Rb$_2$CeLa$_2$S$_6$ (space group C2/m) by ML-r2SCAN+rVV10 => valence-band hole effective mass 2.53 m_e
Zn$_2$Mn(SbO$_4$)$_2$ (space group P-1) by ML-r2SCAN+U => valence-band hole effective mass 10.7 m_e
CsTlBaF$_6$ (space group P312) by ML-r2SCAN => valence-band hole effective mass 13.3 m_e
Mg$_{12}$Bi$_7$Ge$_{12}$SbO$_{48}$ (space group R-3) by ML-r2SCAN, without spin-orbit coupling, averaged at 300 K, over all directions => avg. m$_h$* 8.8 m_e
Na4Re6SiS14 (space group Ccc2) by ML-r2SCAN => valence-band hole effective mass 3.00 m_e
CuS$_3$NH$_4$I (space group I-42m) by ML-r2SCAN+rVV10 => valence-band hole effective mass 2.21 m_e
Cs$_2$AlHF$_4$ (space group P31m) by ML-r2SCAN => valence-band hole effective mass 14.0 m_e
K$_2$Ce$_2$Mn$_4$W$_3$O$_{17}$ (space group P-1) by ML-r2SCAN+U => valence-band hole effective mass 24.7 m_e
Ba$_3$Lu$_2$HfCu$_2$S$_9$ (space group Cmcm) by ML-r2SCAN+rVV10 => valence-band hole effective mass 1.01 m_e
Ba8Ta15TcO47F (space group P1) by ML-r2SCAN => valence-band hole effective mass 26.0 m_e
Lu$_2$W$_4$O$_{15}$ (space group C2) by ML-r2SCAN => valence-band hole effective mass 7.5 m_e
SmBi$_2$O$_4$Br (space group P4/mmm) by ML-r2SCAN => valence-band hole effective mass 1.03 m_e
K3Sr2SbS6 (space group C2/m) by ML-r2SCAN+rVV10 => valence-band hole effective mass 2.34 m_e
YBr$_3$ (space group R-3) by ML-r2SCAN+rVV10 => valence-band hole effective mass 1.66 m_e
Y$_2$Mn$_3$Te$_3$O$_{18}$ (space group R32) by ML-r2SCAN+rVV10 => valence-band hole effective mass 8.9 m_e
BaGe$_2$F$_6$ (space group P6$_3$) by ML-r2SCAN => valence-band hole effective mass 5.1 m_e
NH4ScF4 (space group Pnma) by ML-r2SCAN+rVV10 => valence-band hole effective mass 10.0 m_e
Be$_2$AlNbN$_4$ (space group I-42m) by ML-r2SCAN+rVV10 => valence-band hole effective mass 1.15 m_e
HfAs$_2$Se$_6$ (space group Fdd2) by ML-r2SCAN+rVV10 => valence-band hole effective mass 1.45 m_e
Rb2Li4Th3Te6O3 (space group C2/m) by ML-r2SCAN+rVV10 => valence-band hole effective mass 1.00 m_e
LiFe$_2$InGa$_2$O$_8$ (space group P2/m) by ML-r2SCAN+U => valence-band hole effective mass 3.4 m_e
Na$_{12}$Sc$_3$U$_4$Te$_{32}$As$_9$ (space group P-3m1) by ML-r2SCAN+rVV10 => valence-band hole effective mass 2.76 m_e
Rb$_2$HgCl$_2$F$_2$ (space group Pmm2) by ML-r2SCAN+rVV10 => valence-band hole effective mass 2.93 m_e
K4Nb2O7 (space group C2/m) by ML-r2SCAN => valence-band hole effective mass 7.1 m_e